Values estimated by a neural network for real and hypothetical materials (not calculations)

## Ta3O7(OH) (P21/m), (10-1) surface
ML-r²SCAN+rVV10 results
E$_{surf}$: 0.99 J/m^2

## MnPt$_{4}$ (P2/m)
ML-r2SCAN results
estimated E$_{gap}$: 0.00 eV

## SrMg$_{2}$Sb$_{2}$(0001) (P-3m1)/Si(110) (Fd-3m) interface
ML-r²SCAN+rVV10 with HSE06 band edges results
band offset VBM(SrMg$_{2}$Sb$_{2}$) − VBM(Si): -0.04 eV

## Yb$_{2}$Ni$_{12}$As$_{7}$ (F-43m)
ML-r2SCAN results
estimated E$_{gap}$: 0.00 eV

## crystalline MoNbN2 on amorphous ZrO2 with 4.5 O/nm² between them
ML-r2SCAN results
remark: a learned potential made the glass
work per unit area to separate the interface without relaxation: 4.26 J/m^2

## Hf4PdHg2N2 (P2/m)
ML-r2SCAN results
modulus of rigidity: 66 GPa

## La$_{3}$NiGaS$_{7}$ (P6$_{3}$)
ML-HSE06 results
estimated E$_{gap}$: 2.95 eV

## In$_{15}$Ge$_{7}$Ru$_{7}$ (Pbam)
ML-PBEsol results
electron-phonon resistivity at 300 K: 135 uOhm cm

## Sc$_{2}$IrAg (Fm-3m)
ML-r2SCAN results
modulus of rigidity: 41.9 GPa

## Hg0.125Zn0.875Te/InAs0.875P0.125 on GaSb(001)
ML-HSE06+SOC results
remark: this method failed a lab check
band offset CBM(InAs$_{0.875}$P$_{0.125}$) − CBM(Hg$_{0.125}$Zn$_{0.875}$Te): -1.28 eV

## Sb (antimony) (R-3m), dilute Al dopant
ML-r²SCAN+rVV10 results
enthalpy of dissolution of the solute from its elemental form: 0.34 eV

## Sc$_{3}$PaNbGa$_{2}$ (P1)
ML-HSE06 results
estimated E$_{gap}$: 0.00 eV

## InFeN2 (Pna21), (320) surface
ML-r2SCAN results
E$_{surf}$: 1.54 J/m^2

## FrCsMg2Pd2F12 (Imma)
ML-r2SCAN results
average electron effective mass: 4.8 m0

## NbSb$_{31}$O$_{48}$ (P1), (210) surface plane
ML-r2SCAN results
VBM depth below vacuum: 4.24 eV

## Zn$_{2}$SO$_{6}$ (P4$_{2}$/mnm)
ML-r²SCAN+U results
E$_{form}$: -1.17 eV/atom